Machine-learning estimates, not calculations

monoclinic HfO2 (space group P21/c), Li_Hf-Lu_Hf pair
functional: ML-HSE06
binding energy (positive if they attract) (Li_Hf(+1) + Lu_Hf(+1) → Li_Hf–Lu_Hf(+2)): 0.83 eV

4H-SiC (space group P63mc), Si_C-Cr_i complex
functional: surrogate HSE06
equilibrium binding energy at mid-gap: 0.71 eV

wurtzite GaN (space group P63mc), Hf substituting for Ga next to P substituting for N
functional: ML-predicted HSE06
E_B (neutral): -0.22 eV